Surrogate-model predictions

Hf(0001)/TiSi(110) (FeB type) interface by estimated r2SCAN+rVV10 (remark: this method has passed no lab check, and failed one on pairs that react) -> ideal work of separation (W_sep) 3.2 J/m^2